{"compound": "amorphous HfO2-SiO2-Al2O3-ZrO2 (molar ratio 55.3:27.7:6.4:10.6)", "method": "ML-r²SCAN+rVV10", "remark": "a learned potential made the glass", "density [g/cm³]": 6.50}
{"compound": "amorphous Fe71Mg16Co13", "method": "ML-r2SCAN meta-GGA", "remark": "a learned potential made the glass", "density [g/cm³]": 6.58}